{"formula": "InSiTe3", "sg": "P-31m, trigonal", "case": "Te-site I (I_Te)", "xc": "ML-DD-RSH-CAM", "remark": "further charges may be stable", "(+/0) CTL above the VBM [eV]": 1.1}
{"formula": "Mg2CuCa2P3", "sg": "P63/mmc, hexagonal", "case": "Ca-site Lu (Lu_Ca)", "xc": "ML-r2SCAN with HSE06 band edges", "remark": "further charges may be stable", "(+/0) CTL above the VBM [eV]": 1.1}